Learned estimates of DFT results for real and hypothetical materials.

[ML-r²SCAN+rVV10 with HSE06 band edges] P63/mmc Al5C3N(0001) on P21/c La2Si2O7(001): valence band offset of Al₅C₃N with respect to La₂Si₂O₇ = 3.0 eV
[ML-r2SCAN] TbNiRhAs2 in P4/nmm, (110) surface: surface energy per unit area = 1.1 J/m²
[ML-r2SCAN] MgMn6Si6 in P6/mmm: plasma frequency = 2.3 eV
[ML-r²SCAN+rVV10] amorphous TeO₂-Al₂O₃-Nb₂O₅ (molar ratio 85.1:8:6.9) (remark: a learned potential made the glass): tensile modulus = 52 GPa
[ML-r²SCAN and r²SCAN+rVV10] BeGaBSe4 in Pmm2: static dielectric constant ε0 = 9
[ML-r2SCAN] Ag1 Au2 Zr6 in Fmmm, No. 69, (001) face: surface energy per unit area = 1.5 J/m²
[ML-LDA] Cs1 Si2 Sr6 in Cmmm, No. 65, (110) face: WF = 2.4 eV
[ML-r2SCAN] Ni4 Si4 Y3 in Cmc2₁, No. 36: predicted band gap Eg = 0.0 eV
[ML-r²SCAN+rVV10] Ag1 Al3 Ga1 In1 Te8 in C2, No. 5: bulk modulus B0 = 33 GPa
[ML-r²SCAN and r²SCAN+rVV10] Cs4 In2 S5 in P-1, No. 2: static dielectric constant ε0 = 9
[ML-r²SCAN+rVV10 with HSE06 band edges] F-43m YPtSb(110) on Pnnm RuSb2(110): valence band offset of YPtSb with respect to RuSb₂ = 0.8 eV
[ML-r²SCAN and r²SCAN+rVV10] Al2 Ge1 S4 in C2/m, No. 12: optical dielectric constant = 9
[an ML model of a dielectric-dependent hybrid+SOC] β-Al₀.₅In₀.₅GaO₃/β-Al₀.₂₅In₀.₂₅Ga₁.₅O₃ heterojunction grown on β-Al₀.₇₅In₀.₅Ga₀.₇₅O₃(010) (remark: this method failed a lab check): valence band offset of β-Al₀.₅In₀.₅GaO₃ with respect to β-Al₀.₂₅In₀.₂₅Ga₁.₅O₃ = 0.2 eV
[ML-r²SCAN+rVV10 with HSE06 band edges] F-43m ZnS(110) on Fm-3m SrF2(111), fit 2: valence band offset of ZnS with respect to SrF₂ = 4.0 eV
[ML-r²SCAN with HSE06 band edges] Mg5 O1 S4 in I-4m2, No. 119, interstitial O (Oᵢ) (remark: further charges may be stable): (+/0) defect level above the top of the valence band = 0.6 eV
[ML-r2SCAN] Pt in hcp Co at 600 K: free energy of solute segregation to grain boundaries = -0.2 eV
[ML-r2SCAN] Li1 Te2 Y1 in P2/m, No. 10: bulk modulus B0 = 31 GPa
[ML-r²SCAN+rVV10] Ag2 Mg1 Si1 Te4 in I-42m, No. 121: static dielectric constant ε0 = 10
[an ML model of a dielectric-dependent hybrid+SOC] AgTa₀.₇₅Nb₀.₂₅O₃/CaZrO₃ heterojunction grown on LaInO₃(001) (remark: this method failed a lab check): conduction band offset of CaZrO₃ with respect to AgTa₀.₇₅Nb₀.₂₅O₃ = 2.1 eV
[ML-r2SCAN] As11 Cu2 Nb4 Sr7 Ta1 in P222₁, No. 17: predicted band gap Eg = 0.0 eV
[ML-r²SCAN+rVV10 with HSE06 band edges] single-layer PdS₂/IrTe₂ (remark: this method failed a lab check): n-type Schottky barrier = 0.9 eV
[ML-r²SCAN+rVV10] Ba1 Ca3 S2 Se15 Zn13 in C2/c, No. 15 (remark: without LO-TO splitting): top zone-centre optical mode = 324 cm^-1
[ML-HSE06] tristrontium aluminate (Sr₃Al₂O₆) in P2₁, No. 4: optical dielectric constant = 2.9
[ML-r²SCAN+rVV10 with HSE06 band edges] single-layer MoSSe (Se side down)/Cu₃Au (111) (remark: this method failed a lab check): n-type Schottky barrier = 0.8 eV